Machine-learning estimates for known or invented materials:

When the In0.5Al0.3125Ga0.1875As–In0.5Al0.1875Ga0.3125As heterointerface, strained to InAs (110) is calculated with ML-HSE06 + SOC (remark: this method failed a lab check), the valence band offset ΔEv (positive if lower in In0.5Al0.1875Ga0.3125As) is -0.06 eV.
We ran ML-HSE06 + SOC on the GaAs1−xSbx (x = 0.625)–AlxGa1−xAs (x = 0.0625) heterointerface, strained to In0.75Al0.25As (001) (remark: this method failed a lab check) and found that its valence band offset ΔEv (positive if lower in Al0.0625Ga0.9375As) is 0.24 eV.
When the Ge–Si1−xGex (x = 0.59375) heterointerface, strained to Si0.5Ge0.5 (110) is calculated with ML-HSE06 + SOC (remark: this method failed a lab check), the valence band offset ΔEv (positive if lower in Si0.40625Ge0.59375) is 0.43 eV.
We ran ML-HSE06 + SOC on GaAs0.25Sb0.75/In0.6875Al0.1875Ga0.125P on InP(001) (remark: this method failed a lab check) and found that its valence band offset ΔEv (positive if lower in In0.6875Al0.1875Ga0.125P) is 1.06 eV.
When the ZnxCd1−xS (x = 0.1875)–InxAl1−xAs (x = 0.25) heterointerface, strained to GaAs (001) is calculated with ML-HSE06 + SOC (remark: this method failed a lab check), the valence band offset ΔEv (positive if lower in In0.25Al0.75As) is -1.19 eV.
We ran ML-HSE06 + SOC on the GaAs1−xSbx (x = 0.375)–Al0.4375Ga0.5625As0.5Sb0.5 heterointerface, strained to In0.5Al0.5As (001) (remark: this method failed a lab check) and found that its valence band offset ΔEv (positive if lower in Al0.4375Ga0.5625As0.5Sb0.5) is 0.17 eV.
We ran ML-HSE06 + SOC on Zn0.9375Cd0.0625Se/In0.375Al0.0625Ga0.5625As0.125P0.875 on GaAs0.8125Sb0.1875(001) (remark: this method failed a lab check) and found that its valence band offset ΔEv (positive if lower in In0.375Al0.0625Ga0.5625As0.125P0.875) is -0.50 eV.
When the AlxGa1−xAs (x = 0.625)–GaP1−xSbx (x = 0.3125) heterointerface, strained to Si0.75Ge0.25 (001) is calculated with ML-HSE06 + SOC (remark: this method failed a lab check), the valence band offset ΔEv (positive if lower in GaP0.6875Sb0.3125) is -0.55 eV.
We ran ML-HSE06 + SOC on the Al0.3125Ga0.6875As0.5P0.5–GaAs heterointerface, strained to GaAs (110) (remark: this method failed a lab check) and found that its valence band offset ΔEv (positive if lower in GaAs) is -0.35 eV.
When the In0.5Al0.5As0.0625P0.9375–AlxGa1−xAs (x = 0.125) heterointerface, strained to GaP (001) is calculated with ML-HSE06 + SOC (remark: this method failed a lab check), the valence band offset ΔEv (positive if lower in Al0.125Ga0.875As) is -0.67 eV.
When the InAs1−xPx (x = 0.625)–Al0.375Ga0.625As0.4375Sb0.5625 heterointerface, strained to InP (001) is calculated with ML-HSE06 + SOC (remark: this method failed a lab check), the valence band offset ΔEv (positive if lower in Al0.375Ga0.625As0.4375Sb0.5625) is -0.49 eV.
We ran ML-HSE06 + SOC on the In0.125Al0.3125Ga0.5625As–In0.5Al0.5As0.375P0.625 heterointerface, strained to GaAs (110) (remark: this method failed a lab check) and found that its valence band offset ΔEv (positive if lower in In0.5Al0.5As0.375P0.625) is 0.36 eV.
When the AlxGa1−xSb (x = 0.3125)–HgxZn1−xS (x = 0.3125) heterointerface, strained to In0.46Al0.54As (001) is calculated with ML-HSE06 + SOC (remark: this method failed a lab check), the valence band offset ΔEv (positive if lower in Hg0.3125Zn0.6875S) is 1.58 eV.
When the AlAs1−xPx (x = 0.125)–AlxGa1−xAs (x = 0.6875) heterointerface, strained to GaAs (110) is calculated with ML-HSE06 + SOC (remark: this method failed a lab check), the valence band offset ΔEv (positive if lower in Al0.6875Ga0.3125As) is -0.24 eV.
We ran ML-HSE06 + SOC on the ZnO–In0.0625Al0.25Ga0.6875N heterointerface, strained to GaN (10−10) (remark: this method failed a lab check) and found that its valence band offset ΔEv (positive if lower in In0.0625Al0.25Ga0.6875N) is 0.16 eV.
When the InxAl1−xAs (x = 0.75)–GaSb heterointerface, strained to InAs0.875P0.125 (001) is calculated with ML-HSE06 + SOC (remark: this method failed a lab check), the valence band offset ΔEv (positive if lower in GaSb) is -0.72 eV.
When the In0.5625Ga0.4375As0.0625Sb0.9375–In0.25Al0.0625Ga0.6875Sb heterointerface, strained to InP (001) is calculated with ML-HSE06 + SOC (remark: this method failed a lab check), the valence band offset ΔEv (positive if lower in In0.25Al0.0625Ga0.6875Sb) is 0.08 eV.
When the In0.75Ga0.25As0.4375P0.5625–Al0.375Ga0.625As0.0625Sb0.9375 heterointerface, strained to In0.9375Ga0.0625As (110) is calculated with ML-HSE06 + SOC (remark: this method failed a lab check), the valence band offset ΔEv (positive if lower in Al0.375Ga0.625As0.0625Sb0.9375) is -0.57 eV.
We ran ML-HSE06 + SOC on the AlP1−xSbx (x = 0.1875)–AlxGa1−xP (x = 0.25) heterointerface, strained to GaAs (110) (remark: this method failed a lab check) and found that its valence band offset ΔEv (positive if lower in Al0.25Ga0.75P) is 0.03 eV.
We ran ML-HSE06 + SOC on the MgSe1−xTex (x = 0.875)–MgS1−xSex (x = 0.0625) heterointerface, strained to CdS (001) (remark: this method failed a lab check) and found that its valence band offset ΔEv (positive if lower in MgS0.9375Se0.0625) is 1.73 eV.
When ZnO/Al0.5625Ga0.4375N on GaN(0001) is calculated with ML-HSE06 + SOC (remark: this method failed a lab check), the valence band offset ΔEv (positive if lower in Al0.5625Ga0.4375N) is 0.45 eV.
When the InxGa1−xP (x = 0.5)–Zn0.4375Mg0.5625S0.5625Te0.4375 heterointerface, strained to ZnSe (001) is calculated with ML-HSE06 + SOC (remark: this method failed a lab check), the valence band offset ΔEv (positive if lower in Zn0.4375Mg0.5625S0.5625Te0.4375) is 0.08 eV.
We ran ML-HSE06 + SOC on the InxAl1−xP (x = 0.25)–AlxGa1−xAs (x = 0.5) heterointerface, strained to Ge (110) (remark: this method failed a lab check) and found that its valence band offset ΔEv (positive if lower in Al0.5Ga0.5As) is -0.57 eV.
We ran ML-HSE06 + SOC on the In0.1875Ga0.8125As0.6875Sb0.3125–Zn0.5Mg0.5Se0.6875Te0.3125 heterointerface, strained to InP (001) (remark: this method failed a lab check) and found that its valence band offset ΔEv (positive if lower in Zn0.5Mg0.5Se0.6875Te0.3125) is 1.12 eV.
When the InP–In0.625Ga0.375As0.625Sb0.375 heterointerface, strained to InP (110) is calculated with ML-HSE06 + SOC (remark: this method failed a lab check), the valence band offset ΔEv (positive if lower in In0.625Ga0.375As0.625Sb0.375) is -0.99 eV.
When the InxGa1−xAs (x = 0.625)–GaAs heterointerface, strained to GaAs (001) is calculated with ML-HSE06 + SOC (remark: this method failed a lab check), the valence band offset ΔEv (positive if lower in GaAs) is 0.24 eV.
When GaAs0.8125P0.1875/GaAs on GaAs(110) is calculated with ML-HSE06 + SOC (remark: this method failed a lab check), the valence band offset ΔEv (positive if lower in GaAs) is -0.06 eV.
We ran ML-HSE06 + SOC on the GaAs1−xSbx (x = 0.8125)–Al0.25Ga0.75As0.5Sb0.5 heterointerface, strained to GaP0.125Sb0.875 (001) (remark: this method failed a lab check) and found that its valence band offset ΔEv (positive if lower in Al0.25Ga0.75As0.5Sb0.5) is 0.22 eV.
When the InxGa1−xAs (x = 0.9375)–In0.1875Al0.8125As0.5Sb0.5 heterointerface, strained to AlAs0.25Sb0.75 (110) is calculated with ML-HSE06 + SOC (remark: this method failed a lab check), the valence band offset ΔEv (positive if lower in In0.1875Al0.8125As0.5Sb0.5) is -0.02 eV.
When the Al0.9375Ga0.0625As0.3125P0.6875–Si1−xGex (x = 0.21875) heterointerface, strained to ZnSe (001) is calculated with ML-HSE06 + SOC (remark: this method failed a lab check), the valence band offset ΔEv (positive if lower in Si0.78125Ge0.21875) is -0.78 eV.
We ran ML-HSE06 + SOC on the ZnSe1−xTex (x = 0.5625)–In0.625Al0.375As0.75Sb0.25 heterointerface, strained to GaAs (001) (remark: this method failed a lab check) and found that its valence band offset ΔEv (positive if lower in In0.625Al0.375As0.75Sb0.25) is -0.54 eV.
We ran ML-HSE06 + SOC on In0.875Ga0.125As/Al0.0625Ga0.9375As on InP(001) (remark: this method failed a lab check) and found that its valence band offset ΔEv (positive if lower in Al0.0625Ga0.9375As) is -0.02 eV.